- CaV2(Bi2O7)2 (P-1, no. 2): ML-DFT-HSE06 estimated Eg 2.2 eV
- amorphous Hf50Si37Al13 oxynitride with 50% N: ML-r2SCAN+rVV10 (remark: a learned potential made the glass) mass density (ρ) 6.8 g cm⁻³
- Mg2O(TeO4) (C2/m): ML-DFT-r2SCAN high-frequency dielectric constant 3.0
- orthorhombic Ag3Sn(001)/β-In2S3(001) Schottky contact: ML-r2SCAN+rVV10 with HSE06 band edges (remark: this method failed a lab check) electron barrier height 0.0 eV
- Rb7Ag3Te9Pb4 (I4/m, no. 87): ML-r2SCAN+rVV10 ΔEf -0.8 eV atom⁻¹
- Y5Si3N (P-3m1, no. 164): ML-DFT-r2SCAN G-modulus 51 GPa
- SrTl3H2Cl3F4 (I41/amd, no. 141): ML-r2SCAN+rVV10 G-modulus 11 GPa
- (11-1)-oriented Ba2TiSiP4 surface (C2, no. 5): ML-DFT-r2SCAN IP 3.9 eV
- Ta2Se–single-layer α-In2Se3 (octahedral In down) interface: ML-r2SCAN+rVV10 rigid work of separation 0.4 J/m²
- CuZn(110)–single-layer BiOI interface: ML-r2SCAN+rVV10 with HSE06 band edges (remark: this method failed a lab check) electron barrier height -0.3 eV
- Sn4Sb2Pd12Pt3 (C2/m, no. 12): ML-DFT-r2SCAN bare plasma frequency ωpl 3.8 eV
- Ta4PtZn2 (Cmmm), (011) surface: ML-DFT-r2SCAN electron work function 4.2 eV